Estimates only: a machine-learned model predicted what each named method would give, and no value below is a calculation or measurement. Some random noise has been added.

For SiGe containing Sn occupying one Si site and the Zn_Si substitutional defect as nearest neighbours (remark: all defects neutral), the surrogate HSE06 pair binding energy is 0.3 eV.
If surrogate HSE06 is used for the Ca_Ge substitutional defect immediately neighbouring Ga substituting for Si in SiGe, ordered as zinc blende (the real alloy is random) (remark: all defects neutral), the resulting pair binding energy is 0.5 eV.
As for a complex of a single Nb atom replacing Ge and As on the Si sublattice at nearest-neighbour separation in SiGe (F-43m), the binding energy (drop in energy from two distant neutral defects to one neutral pair) with surrogate HSE06 comes out at 1.20 eV.
Applied to a substitutional Br atom in the first coordination shell of interstitial C in Si, surrogate HSE06 gives the neutral-pair binding energy as 1.9 eV.
For the attachment energy (one extra neutral interstitial joining a neutral cluster, positive if bound) of germanium containing the Pd interstitial attached to the Be4V cluster, surrogate HSE06 yields 2.2 eV.
In surrogate HSE06, the binding energy associated with interstitial Mn and the Fe interstitial in adjacent positions in the Ge (Fd-3m) lattice (remark: all defects neutral) is 1.98 eV.
Using surrogate HSE06, we find that the neutral binding energy (referenced to the two isolated neutral defects, positive if pairing is favoured) for a defect pair in Si (Fd-3m) with one Pd atom in place of a host Si atom next to the Hf_i defect is about 2.14 eV.
